Machine-learning estimates, not calculations

C (Fd-3m), Si(C)-C(i) pair by ML-DFT-HSE06 -> binding energy (positive if they attract) (between neutral defects) 1.21 eV